Machine-learning estimates, not calculations

compound & method & remark & W_sep [J/m^2] \\
\hline
Pm-3m LaPb3(111) on Pbam Pb3O4(110) & surrogate r2SCAN+rVV10 & this method failed a lab check: work of separation & 1.3 \\